Approximate values from a learned model for real and hypothetical materials (not first-principles results).

ML-r2SCAN+rVV10 run on tetragonal Fe2B(101)/rock-salt TbN(100) (remark: this method failed a lab check) finished: work of separation = 2.16 J m⁻²
ML-r2SCAN+rVV10 run on PuBr3-type DyCl3(001)/tetragonal InGaP2(112) [zincblende (110)] (remark: this method failed a lab check) finished: work of separation = 0.22 J m⁻²
ML-r2SCAN+rVV10 run on orthorhombic BaSiO3(001)/trigonal SrMg2Sb2(10-11) (remark: this method failed a lab check) finished: work of separation = 0.71 J m⁻²
ML-r2SCAN+rVV10 run on fcc Al(111)/tetragonal TeO2(100) (remark: this method failed a lab check) finished: work of separation = 2.17 J m⁻²
ML-r2SCAN+rVV10 run on Im-3m Cr(110) on R-3m PdCoO2(01-12) (remark: this method failed a lab check) finished: work of separation = 3.67 J m⁻²
ML-r2SCAN+rVV10 run on Pbam Bi2Al4O9(100) on Pbcn MgTe2O5(010) (remark: this method failed a lab check) finished: work of separation = 0.42 J m⁻²
ML-r2SCAN+rVV10 run on cubic CaSe(100)/anti-PbCl2-type Cs2S(001) (remark: this method failed a lab check) finished: work of separation = 0.36 J m⁻²
ML-r2SCAN+rVV10 run on Pm-3m ZrRu(111) on I-42d CdSiAs2(101) (remark: this method failed a lab check) finished: work of separation = 2.93 J m⁻²
ML-r2SCAN+rVV10 run on I4/mmm TiH2(112) on F-43m InSb(100), fit 2 (remark: this method failed a lab check) finished: work of separation = 1.50 J m⁻²
ML-r2SCAN+rVV10 run on orthorhombic InBr(110)/cubic CdTe(110) (remark: this method failed a lab check) finished: work of separation = 0.36 J m⁻²
ML-r2SCAN+rVV10 run on rock-salt MgO(100)/hexagonal CrSi2(10-10) (remark: this method failed a lab check) finished: work of separation = 1.28 J m⁻²
ML-r2SCAN+rVV10 run on cubic YbHg(110)/orthorhombic GeS(001) (remark: this method failed a lab check) finished: work of separation = 1.40 J m⁻²
ML-r2SCAN+rVV10 run on tetragonal Ba4Sb2O(101)/orthorhombic AuSn4(001) (remark: this method failed a lab check) finished: work of separation = 0.98 J m⁻²
ML-r2SCAN+rVV10 run on Pm-3m ScAl3(100) on C2/m Al2O3(100) (remark: this method failed a lab check) finished: work of separation = 0.69 J m⁻²
ML-r2SCAN+rVV10 run on monoclinic MnPS3(001)/trigonal HfS2(0001) (remark: this method failed a lab check) finished: work of separation = 0.26 J m⁻²
ML-r2SCAN+rVV10 run on hexagonal MnTe(10-10)/SnSe(100) [Pnma], lattice match 2 (remark: this method failed a lab check) finished: work of separation = 0.24 J m⁻²